Estimates, from a fitted model

Columns: ML-estimated fundamental gap [eV]; ML-estimated bulk modulus B [GPa]; ML-estimated thermal conductivity [W/(m K)]; ML-estimated ΔH_f [eV/atom]
GaAs0.67P0.33 = 1.8, 79, 16.2, -0.46
BaRbAsS4 = 2.9, 21, 0.99, -1.22
GeP3N4Cl7 (P21/c) = 4.6, 12, 1.68, -0.70
Sr3W3BrO8 = 1.0, 120, 2.51, -2.51
La2VZn0.1Ni0.9O6 = 0.61, 160, 2.21, -3.00
TaH4C3N2Cl6 = 3.3, 11, 1.86, -0.57
Ni0.89Zn0.11O = 3.9, 190, 11.1, -1.30
Ba0.3Ca0.03Cu0.7O2Sc = 3.2, 120, 2.27, -2.92